At the ML-r2SCAN with HSE06 band edges level, Al on Zn's site in BaZnPF (P4/nmm) (remark: further charges may be stable) shows a transition level above valence band (+1/0) of 1.29 eV. At the ML-r2SCAN with HSE06 band edges level, a F atom occupying an O lattice site in NASICON-type RbSn2(PO4)3 (remark: further charges may be stable) shows a transition level above valence band (+1/0) of 4.54 eV. At the ML-r2SCAN+rVV10 with HSE06 band edges level, a native S interstitial in calcium bisulfide (Pnnm, orthorhombic) (remark: further charges may be stable) shows a transition level above valence band (+1/0) of 0.71 eV. According to ML-r2SCAN+rVV10 with HSE06 band edges, a Ni atom occupying a W lattice site in ordered W0.5Mo0.5S2 (Amm2, orthorhombic) (remark: further charges may be stable) has a transition level above valence band (+1/0) of 0.09 eV. At the ML-DD-RSH-CAM level, an O vacancy in BeGe2O5 (Cmcm, orthorhombic) (remark: further charges may be stable) shows a transition level above valence band (+1/0) of 4.66 eV. At the ML-HSE06 level, a Zn-on-B antisite defect in Sr9Zn3B8O24 (P-42m, tetragonal) (remark: further charges may be stable) shows a transition level above valence band (+1/0) of 0.59 eV. According to ML-HSE06, a Cl atom occupying a Se lattice site in TeSe5 (C2, monoclinic) (remark: further charges may be stable) has a transition level above valence band (+1/0) of 0.67 eV. According to ML-HSE06, a F atom occupying a Se lattice site in barium selenide (Fm-3m, cubic) (remark: further charges may be stable) has a transition level above valence band (+1/0) of 2.79 eV. At the ML-r2SCAN with HSE06 band edges level, Sb on Sn's site in ScAuSn (F-43m) (remark: further charges may be stable) shows a transition level above valence band (+1/0) of 0.27 eV. At the ML-DD-RSH-CAM level, an In atom occupying a Si lattice site in β-silicon triboride (remark: further charges may be stable) shows a transition level above valence band (+1/0) of 0.58 eV. At the ML-HSE06 level, F on O's site in GaCoO3 (Pna21) (remark: further charges may be stable) shows a transition level above valence band (+1/0) of 2.37 eV. At the ML-HSE06 level, a native Se interstitial in Sn3Pb2Se5 (P6_3mc, hexagonal) (remark: further charges may be stable) shows a transition level above valence band (+1/0) of 0.02 eV. According to ML-HSE06, Cs on Na's site in Cs2Na2HfO4 (Ibam) (remark: further charges may be stable) has a transition level above valence band (+1/0) of 0.85 eV. According to ML-r2SCAN with HSE06 band edges, a Sn atom occupying an In lattice site in In6WO12 (R-3, rhombohedral) (remark: further charges may be stable) has a transition level above valence band (+1/0) of 3.59 eV. At the ML-r2SCAN with HSE06 band edges level, a native O interstitial in yttrium orthovanadate (I4_1/a, tetragonal) (remark: further charges may be stable) shows a transition level above valence band (+1/0) of 1.17 eV. At the ML-r2SCAN with HSE06 band edges level, a P atom occupying an O lattice site in SrCa5O6 (C2/m, monoclinic) (remark: further charges may be stable) shows a transition level above valence band (+1/0) of 1.90 eV. At the ML-DD-RSH-CAM level, an O vacancy in sodium dipotassium citrate (P-1, triclinic) (remark: further charges may be stable) shows a transition level above valence band (+1/0) of 2.53 eV. According to ML-HSE06, a Li vacancy in lithium metatitanate (Cmc2_1, orthorhombic) (remark: further charges may be stable) has a transition level above valence band (+1/0) of 0.68 eV. According to ML-r2SCAN+rVV10 with HSE06 band edges, a Br atom occupying a Se lattice site in KPrSnTeSe2 (P3m1, trigonal) (remark: further charges may be stable; 4f levels left out) has a transition level above valence band (+1/0) of 1.46 eV. According to ML-r2SCAN with HSE06 band edges, a H interstitial defect in Na3FeO3 (P2/c, monoclinic) (remark: further charges may be stable) has a transition level above valence band (+1/0) of 2.81 eV. According to ML-DD-RSH-CAM, a Pm atom occupying a Mg lattice site in BaCuMgSiTe4 (I-4, tetragonal) (remark: further charges may be stable; 4f levels left out) has a transition level above valence band (+1/0) of 1.26 eV. At the ML-DD-RSH-CAM level, a N atom occupying an O lattice site in Ba4Bi2O (I4mm, tetragonal) (remark: further charges may be stable) shows a transition level above valence band (+1/0) of 0.01 eV. At the ML-HSE06 level, In on Sn's site in Li8SnO6 (R-3) (remark: further charges may be stable) shows a transition level above valence band (+1/0) of 0.54 eV. According to ML-HSE06, a Cu vacancy in CuSc2O4 (C2/c, monoclinic) (remark: further charges may be stable) has a transition level above valence band (+1/0) of 0.46 eV. At the ML-HSE06 level, a Mg atom occupying a Cu lattice site in P-copper(I) tetrathiomolybdate (remark: further charges may be stable) shows a transition level above valence band (+1/0) of 0.93 eV. At the ML-HSE06 level, a native Sm interstitial in CaSmGa3O7 (Cmm2, orthorhombic) (remark: further charges may be stable; 4f levels left out) shows a transition level above valence band (+1/0) of 5.00 eV. At the ML-PBE0 level, a Se vacancy in beryllium selenide (P6_3mc, hexagonal) (remark: further charges may be stable) shows a transition level above valence band (+1/0) of 2.10 eV. According to ML-HSE06, a Nb atom occupying a Hf lattice site in ordered Hf0.875Zr0.125O2 (P-1, triclinic) (remark: further charges may be stable) has a transition level above valence band (+1/0) of 3.59 eV. At the ML-r2SCAN with HSE06 band edges level, a S atom occupying an As lattice site in TaRuAs (F-43m, cubic) (remark: further charges may be stable) shows a transition level above valence band (+1/0) of 1.32 eV. According to ML-HSE06, a C atom occupying a N lattice site in Sc2WN4 (Fmm2, orthorhombic) (remark: further charges may be stable) has a transition level above valence band (+1/0) of 0.49 eV. According to ML-HSE06, a Ga atom occupying an Al lattice site in ZnAlCrS4 (Imma, orthorhombic) (remark: further charges may be stable) has a transition level above valence band (+1/0) of 0.01 eV. According to ML-r2SCAN+rVV10 with HSE06 band edges, a vanadium atom occupying an In lattice site in AgCd2InSe4 (I-42m, tetragonal) (remark: further charges may be stable) has a transition level above valence band (+1/0) of 0.40 eV.